Crystal, Space group, Case, Method, Remark, Result
trigonal Sm2TlC, No. 143, -, ML-DFT (r2SCAN), without LO-TO splitting, ω_max(Γ) 622 1/cm
monoclinic Sn3PPt3Au4, No. 4, -, ML-r2SCAN+rVV10, -, predicted bandgap 0.0 eV
orthorhombic Ca3Al2As4, No. 58, -, ML-hybrid DFT (HSE06), -, ε∞ 8
film of MgF2 (110) [P4_2/mnm] on InGaSb2 (001) [P-4m2] [zincblende (100)], -, -, ML-r2SCAN+rVV10 with HSE06 band edges, -, VBO (MgF2 relative to InGaSb2) -7.1 eV
orthorhombic La3Pd2Cu9, No. 71, -, ML-r2SCAN+rVV10, -, E_form -0.2 eV/atom
"PrHg (110) [Pm-3m]/AlSb (100) [F-43m], lattice match 2", -, -, ML-r2SCAN+rVV10 with HSE06 band edges, this method failed a lab check; 4f levels left out, electron Schottky barrier 0.8 eV
PdGe, R3m, (10-17) surface, ML-DFT (PBEsol), -, WF 4.7 eV
triclinic Sr2VO2F5, No. 2, -, ML-DFT (r2SCAN), -, ε∞ 2.6
orthorhombic BaY2Zn, No. 25, -, ML-DFT (r2SCAN), -, shear modulus μ 16 GPa
cubic MgZrPdAg, No. 216, (331) facet, ML-r2SCAN+rVV10, -, WF 3.9 eV
rhombohedral Sc3Ni8Ge, No. 160, -, ML-DFT (PBEsol), -, bulk resistivity at room temperature 62 micro-ohm cm
Pd(001) on Hf-ended HfB2(0001) (aluminium diboride structure), -, -, ML-r2SCAN+rVV10, this method failed a lab check, ideal work of separation 5.8 J/m^2